Machine-learning estimates, not calculations

Formula  Method  Remark  Result
rutile RuO2(110) grown on bcc Na(100)  estimated r2SCAN+rVV10  -  ideal work of separation (W_sep) 2.1 J/m^2
hexagonal Nb4AlC3(0001) grown on cubic Li2S(110)  estimated r2SCAN+rVV10  this method failed a lab check: work of separation  ideal work of separation (W_sep) 1.4 J/m^2
hexagonal GaS(0001) grown on rhombohedral La4Ti3O12(01-12)  estimated r2SCAN+rVV10  -  ideal work of separation (W_sep) 0.4 J/m^2
C2/c LaNbO4(22-1) on P41212 TeO2(110)  estimated r2SCAN+rVV10  -  ideal work of separation (W_sep) 1.1 J/m^2
cubic ScB12(110) grown on HfO2(010) [Pbca]  estimated r2SCAN+rVV10  this method failed a lab check: work of separation  ideal work of separation (W_sep) 2.6 J/m^2
α-Pt2Si(100) grown on fcc Ni(110)  estimated r2SCAN+rVV10  -  ideal work of separation (W_sep) 3.6 J/m^2
R-3m Bi(0001) on Fm-3m Be2C(111)  estimated r2SCAN+rVV10  this method failed a lab check: work of separation  ideal work of separation (W_sep) 0.4 J/m^2
α-Pt2Si(101) grown on orthorhombic Bi2S3(100)  estimated r2SCAN+rVV10  this method failed a lab check: work of separation  ideal work of separation (W_sep) 0.8 J/m^2
bcc Cs(100) grown on hexagonal Dy(10-11)  estimated r2SCAN+rVV10  -  ideal work of separation (W_sep) 0.5 J/m^2
rhombohedral Ti2O3(0001) grown on cubic LaNi2(111)  estimated r2SCAN+rVV10  -  ideal work of separation (W_sep) 3 J/m^2
tetragonal Ta3B2(110) grown on orthorhombic YBO3(100)  estimated r2SCAN+rVV10  this method failed a lab check: work of separation  ideal work of separation (W_sep) 1.8 J/m^2
Pnma SrNbO3(010) on Pm-3m LaMg(100)  estimated r2SCAN+rVV10  -  ideal work of separation (W_sep) 2.9 J/m^2
NaTl-type LiGa(111) grown on monoclinic PbTi3O7(001)  estimated r2SCAN+rVV10  this method failed a lab check: work of separation  ideal work of separation (W_sep) 1.5 J/m^2
hexagonal MnBi(10-10) grown on orthorhombic InS(010)  estimated r2SCAN+rVV10  this method failed a lab check: work of separation  ideal work of separation (W_sep) 1.1 J/m^2
orthorhombic Nb3B4(001) grown on orthorhombic Ag2BaSnS4(001)  estimated r2SCAN+rVV10  this method failed a lab check: work of separation  ideal work of separation (W_sep) 2.5 J/m^2
Pt3Sn(111) bonded to rutile-type TiO2(100)  estimated r2SCAN+rVV10  this method failed a lab check: a work of adhesion's change between two substrates  separation work 0.6 J/m^2